Surrogate-model predictions

When CsF (100) covered by Ni₃P (100) is calculated with surrogate r2SCAN+rVV10 (remark: this method failed a lab check: work of separation), the work of separation is 0.62 J/m².
When Si (111) covered by Cs₂PbCl₆ (111) is calculated with surrogate r2SCAN+rVV10, the work of separation is 1.93 J/m².
We ran surrogate r2SCAN+rVV10 on Co₂Si (001) covered by LaSb (100) and found that its work of separation is 2.05 J/m².
When Sm (0001) covered by Ta₂N (0001) is calculated with surrogate r2SCAN+rVV10, the work of separation is 3.54 J/m².
We ran surrogate r2SCAN+rVV10 on Ag₃Sn (100) covered by NbP (101) and found that its work of separation is 2.06 J/m².
We ran surrogate r2SCAN+rVV10 on BaZnF₄ (010) covered by Cr (110) (remark: this method failed a lab check: work of separation) and found that its work of separation is 0.77 J/m².
When HfRu (100) covered by Ir (100) is calculated with surrogate r2SCAN+rVV10, the work of separation is 6.4 J/m².
When Cmcm HfSi2(021) on Pm-3m ThRh3(110) is calculated with surrogate r2SCAN+rVV10, the work of separation is 4.68 J/m².
When BiInO₃ (010) covered by tetragonal GeO₂ (110) is calculated with surrogate r2SCAN+rVV10, the work of separation is 2.11 J/m².
When LaBr₃ (11-20) covered by Zn (10-10) is calculated with surrogate r2SCAN+rVV10 (remark: this method failed a lab check: work of separation), the work of separation is 0.27 J/m².
We ran surrogate r2SCAN+rVV10 on TiB (001) covered by Hf₂S (0001) and found that its work of separation is 5 J/m².
When CaO₂H₂ (0001) covered by TiIr₃ (111) is calculated with surrogate r2SCAN+rVV10 (remark: this method failed a lab check: work of separation), the work of separation is 0.6 J/m².
We ran surrogate r2SCAN+rVV10 on Ac (111) covered by RuB₂ (001) and found that its work of separation is 3.15 J/m².
We ran surrogate r2SCAN+rVV10 on I4/mmm NbPd3(112) on P63/mmc Ti2AlN(10-10) and found that its work of separation is 2.39 J/m².
We ran surrogate r2SCAN+rVV10 on La(111) on Li3PO4(010) (lithiophosphate structure) (remark: this method failed a lab check: a work of adhesion's change between two substrates) and found that its work of separation is 0.77 J/m².
We ran surrogate r2SCAN+rVV10 on Hf (0001) covered by Y₃Ge₄ (001) and found that its work of separation is 2.99 J/m².
When Mo₅Si₃ (100) covered by Sc₃InN (110) is calculated with surrogate r2SCAN+rVV10, the work of separation is 3.02 J/m².
When ScB₂ (10-11) covered by β-Co (110) is calculated with surrogate r2SCAN+rVV10, the work of separation is 3.31 J/m².
When P4/nmm TaMoN(001) on Fm-3m Co2MnAl(100) is calculated with surrogate r2SCAN+rVV10, the work of separation is 2.92 J/m².
When Li₂Te (111) covered by Pd₁₃Te₃ (111) is calculated with surrogate r2SCAN+rVV10 (remark: this method failed a lab check: work of separation), the work of separation is 1.38 J/m².
When Cu₃AsS₄ (010) covered by NiMnSb (111) is calculated with surrogate r2SCAN+rVV10 (remark: this method failed a lab check: work of separation), the work of separation is 2.56 J/m².
We ran surrogate r2SCAN+rVV10 on Pm-3n Nb3Ge(100) on I4/mmm In(110) and found that its work of separation is 2.71 J/m².
We ran surrogate r2SCAN+rVV10 on IrO₂ (100) covered by Cu₃Ge (100) and found that its work of separation is 2.23 J/m².
When Ru (10-11) covered by YGa₂ (0001) is calculated with surrogate r2SCAN+rVV10, the work of separation is 3.65 J/m².